# Properties predicted by machine learning for possibly hypothetical materials

Calculations on amorphous SiO₂-TiO₂ (molar ratio 62:38) with ML-r2SCAN+rVV10 (remark: a learned potential made the glass) yield a ΔEf of -3.06 eV atom⁻¹.
With ML-r2SCAN+rVV10, we obtain for amorphous Si₀.₅₉Hf₀.₃₄La₀.₀₇O₁.₅₅N₀.₂₇ (remark: a learned potential made the glass) a ΔEf of -2.94 eV atom⁻¹.
Calculations on amorphous Sb₅₁Se₃₆La₁₃ with ML-r2SCAN+rVV10 (remark: a learned potential made the glass) yield a ΔEf of -0.46 eV atom⁻¹.
Calculations on Ni₆₉B₁₆Cu₁₅ glass with ML-r2SCAN (remark: a learned potential made the glass) yield a ΔEf of 0.01 eV atom⁻¹.
With ML-r2SCAN, we obtain for amorphous Ca74La17Al9 (remark: a learned potential made the glass) a ΔEf of 0.07 eV atom⁻¹.
Calculations on amorphous Ga71B23Co6 with ML-r2SCAN (remark: a learned potential made the glass) yield a ΔEf of 0.15 eV atom⁻¹.
Calculations on amorphous Si₀.₆B₀.₄ (mass density 2.283 g cm⁻³) with ML-r2SCAN+rVV10 (remark: a learned potential made the glass) yield a ΔEf of 0.32 eV atom⁻¹.
Calculations on amorphous HfO₂–Al₂O₃–BaO (73.3 mol% HfO₂, 16.3 mol% Al₂O₃, 10.5 mol% BaO) with ML-r2SCAN+rVV10 (remark: a learned potential made the glass) yield a ΔEf of -3.59 eV atom⁻¹.
With ML-r2SCAN+rVV10, we obtain for amorphous C₀.₅H₀.₅ (mass density 2.195 g cm⁻³) (remark: a learned potential made the glass) a ΔEf of 0.18 eV atom⁻¹.
Calculations on amorphous Ge₆₇Te₂₀S₈Sn₅ with ML-r2SCAN+rVV10 (remark: a learned potential made the glass) yield a ΔEf of 0.09 eV atom⁻¹.
With ML-r2SCAN+rVV10, we obtain for amorphous Hf55Al38W7 oxide (remark: a learned potential made the glass) a ΔEf of -3.41 eV atom⁻¹.
With ML-r2SCAN+rVV10, we obtain for amorphous Si₀.₄₅Al₀.₂Zr₀.₁₉Sr₀.₁₆O₀.₈N₀.₆₃ (remark: a learned potential made the glass) a ΔEf of -2.34 eV atom⁻¹.
Calculations on amorphous Hf53Zr22Ga15Ti10 oxide with ML-r2SCAN+rVV10 (remark: a learned potential made the glass) yield a ΔEf of -3.46 eV atom⁻¹.
With ML-r2SCAN, we obtain for Fe₇₁B₁₅Nb₈Ge₆ glass (remark: a learned potential made the glass) a ΔEf of 0.04 eV atom⁻¹.
Calculations on amorphous Hf21Te51Se28 with ML-r2SCAN+rVV10 (remark: a learned potential made the glass) yield a ΔEf of -0.55 eV atom⁻¹.
Calculations on amorphous ZnO–In₂O₃–SnO₂–K₂O (53.8 mol% ZnO, 23.1 mol% In₂O₃, 17.9 mol% SnO₂, 5.1 mol% K₂O) with ML-r2SCAN+rVV10 (remark: a learned potential made the glass) yield a ΔEf of -1.70 eV atom⁻¹.
With ML-r2SCAN+rVV10, we obtain for amorphous Ta70Al14Si10C6 oxide (remark: a learned potential made the glass) a ΔEf of -2.99 eV atom⁻¹.
With ML-r2SCAN+rVV10, we obtain for amorphous Ta₂O₅–SiO₂–MgO (50.4 mol% Ta₂O₅, 39.1 mol% SiO₂, 10.5 mol% MgO) (remark: a learned potential made the glass) a ΔEf of -3.01 eV atom⁻¹.
Calculations on amorphous Ge₄₅Sb₂₉Te₂₆ with ML-r2SCAN+rVV10 (remark: a learned potential made the glass) yield a ΔEf of 0.11 eV atom⁻¹.
With ML-r2SCAN, we obtain for amorphous Fe60B36Zr4 (remark: a learned potential made the glass) a ΔEf of -0.06 eV atom⁻¹.
Calculations on amorphous Co74Al13Ge13 with ML-r2SCAN (remark: a learned potential made the glass) yield a ΔEf of -0.02 eV atom⁻¹.
Calculations on amorphous Te₇₀As₁₂S₁₂Si₆ with ML-r2SCAN+rVV10 (remark: a learned potential made the glass) yield a ΔEf of 0.04 eV atom⁻¹.
With ML-r2SCAN+rVV10, we obtain for amorphous Se₃₇Ge₃₂Bi₂₀Te₁₁ (remark: a learned potential made the glass) a ΔEf of -0.11 eV atom⁻¹.
Calculations on amorphous Hf₀.₅₅B₀.₄₅O₁.₀₈N₀.₄₆ with ML-r2SCAN+rVV10 (remark: a learned potential made the glass) yield a ΔEf of -2.63 eV atom⁻¹.